# Machine-learning estimates for possibly hypothetical materials

- CsBa3Sn2BiTe8Pb7 (space group Pmc21): ML-r²SCAN+rVV10 elastic constant (C12) 20 GPa
- Pd6CuZn2 (space group P42/mnm): ML-r2SCAN elastic constant (C12) 155 GPa
- tetragonal RuTaTi4 (space group P4/mmm): ML-r2SCAN elastic constant (C12) 91 GPa
- orthorhombic GaMg4SiZr2 (space group Amm2): ML-r2SCAN elastic constant (C12) 60 GPa
- tetragonal MgCo2S4 (magnesium cobalt sulfide) (space group P-42m): ML-r²SCAN+rVV10 elastic constant (C12) 53 GPa
- MgAu4Zn5 (space group P4/mmm): ML-r2SCAN elastic constant (C12) 111 GPa
- tetragonal Ba2O6PdW (space group I4/mmm): ML-r2SCAN elastic constant (C12) 90 GPa
- cubic NaCl (sodium chloride) (space group Fm-3m): ML-r²SCAN+rVV10 elastic constant (C12) 13 GPa
- tetragonal AsAu14HfPt (space group P4_2/nmc): ML-r2SCAN elastic constant (C12) 136 GPa
- cubic In7Si (space group Fm-3m): ML-r2SCAN elastic constant (C12) 44 GPa
- hexagonal In2PtSc6 (space group P-62m): ML-r2SCAN elastic constant (C12) 55 GPa
- triclinic Ir13Ru13Sc6 (space group P-1): ML-r2SCAN elastic constant (C12) 189 GPa
- Sr2SiTe2S2 (space group P21/m): ML-r²SCAN+rVV10 elastic constant (C12) 21 GPa
- orthorhombic Al5Zn (space group Cmmm): ML-r2SCAN elastic constant (C12) 62 GPa
- michenerite (BiPdTe): ML-r2SCAN elastic constant (C12) 58 GPa
- tetragonal O6OsSr2 (space group P4_2/mnm): ML-r2SCAN elastic constant (C12) 104 GPa
- orthorhombic Bi2NaNiO8 (space group Cmmm): ML-r2SCAN elastic constant (C12) 16 GPa
- tetragonal AgLa5Si4 (space group P4/mmm): ML-r2SCAN elastic constant (C12) 44 GPa
- tetragonal AgC2Ni2 (space group I4/mmm): ML-r2SCAN elastic constant (C12) 113 GPa
- tetragonal CoGeNb4 (space group P4/mcc): ML-r2SCAN elastic constant (C12) 130 GPa
- tetragonal Pd6SnTa (space group P4/mmm): ML-r2SCAN elastic constant (C12) 152 GPa
- ZrTiAu2Cu2Al2 (space group P-4m2): ML-r2SCAN elastic constant (C12) 86 GPa
- monoclinic Pd13Sn5 (space group C2/m): ML-r2SCAN elastic constant (C12) 134 GPa
- cubic Ba2MgO6Ru (space group Fm-3m): ML-r²SCAN+U elastic constant (C12) 93 GPa